Machine-learning estimates for possibly hypothetical materials (not first-principles results).

(001)-oriented LaNdTeO2 surface (P-1)
functional: ML-DFT (r2SCAN)
remark: 4f levels left out
ionization energy: 5.4 eV

(010)-oriented CaNiCo2O6 surface (Cm)
functional: ML-DFT (r2SCAN)
ionization energy: 5.3 eV